Machine-learning estimates, not calculations

estimated r2SCAN+rVV10 run on CaSe(100) with a CdGeAs₂(110) overlayer finished: work of separation W_sep = 0.5 J m⁻²
estimated r2SCAN+rVV10 run on I-42d CuAlS2(101) on P3m1 CuScS2(11-20) finished: work of separation W_sep = 0.5 J m⁻²
estimated r2SCAN+rVV10 run on P4/mmm NbIr(110) on Pnma YCuS2(100) (remark: this method failed a lab check: work of separation) finished: work of separation W_sep = 2 J m⁻²
estimated r2SCAN+rVV10 run on Pt₃Sn(111) on top of TiO₂(100) (rutile structure) (remark: this method failed a lab check: a work of adhesion's change between two substrates) finished: work of separation W_sep = 0.6 J m⁻²
estimated r2SCAN+rVV10 run on Pbcn W2C(010) on Pm-3m YPd3(111) finished: work of separation W_sep = 3.9 J m⁻²
estimated r2SCAN+rVV10 run on K₃Sb(10-10) with a Li₂Se(111) overlayer finished: work of separation W_sep = 0.3 J m⁻²
estimated r2SCAN+rVV10 run on Ca₃SiO(100) with a NaF(100) overlayer finished: work of separation W_sep = 0.5 J m⁻²
estimated r2SCAN+rVV10 run on RbBr(110) with a Pd₂Ge(10-10) overlayer (remark: this method failed a lab check: work of separation) finished: work of separation W_sep = 0.6 J m⁻²
estimated r2SCAN+rVV10 run on ZrSiS(001) with a V₂C(110) overlayer finished: work of separation W_sep = 2.6 J m⁻²
estimated r2SCAN+rVV10 run on RuO₂(101) with a Nb₂AlC(0001) overlayer finished: work of separation W_sep = 5.3 J m⁻²
estimated r2SCAN+rVV10 run on AuSn₄(001) with a Co₂AlSi₂(0001) overlayer finished: work of separation W_sep = 1.7 J m⁻²
estimated r2SCAN+rVV10 run on Pm-3m TmAu(100) on I41/amd Sn(100) finished: work of separation W_sep = 2.3 J m⁻²
estimated r2SCAN+rVV10 run on K₂Te(110) with an InP(110) overlayer finished: work of separation W_sep = 0.6 J m⁻²
estimated r2SCAN+rVV10 run on Ti₂C(110) with a Ti₃AlN(110) overlayer finished: work of separation W_sep = 4.5 J m⁻²
estimated r2SCAN+rVV10 run on NiAl(110) with an Ir₂P(110) overlayer finished: work of separation W_sep = 4.1 J m⁻²
estimated r2SCAN+rVV10 run on P63mc ZnO(10-10) on R-3m B(01-12) finished: work of separation W_sep = 3.1 J m⁻²
estimated r2SCAN+rVV10 run on CuInSe₂(101) with an YPd₃(100) overlayer (remark: this method failed a lab check: work of separation) finished: work of separation W_sep = 2 J m⁻²
estimated r2SCAN+rVV10 run on TmAu(110) with a Co₂MnSi(110) overlayer finished: work of separation W_sep = 3 J m⁻²
estimated r2SCAN+rVV10 run on tetragonal ZrO₂(100) with a TiAlN₂(001) [rock salt (100)] overlayer (remark: this method failed a lab check: work of separation) finished: work of separation W_sep = 2 J m⁻²
estimated r2SCAN+rVV10 run on HoTe(100) with a MoGe₂(100) overlayer finished: work of separation W_sep = 1.6 J m⁻²
estimated r2SCAN+rVV10 run on Im-3m W(110) on Pm-3n Nb3Te(111) finished: work of separation W_sep = 4.2 J m⁻²
estimated r2SCAN+rVV10 run on MgI₂(0001) with a Mo(100) overlayer (remark: this method failed a lab check: work of separation) finished: work of separation W_sep = 0.5 J m⁻²
estimated r2SCAN+rVV10 run on Cu₂ZnSiS₄(010) with a tetragonal HfO₂(101) overlayer finished: work of separation W_sep = 0.8 J m⁻²
estimated r2SCAN+rVV10 run on Pt(110) with a MoN(10-11) overlayer finished: work of separation W_sep = 4.1 J m⁻²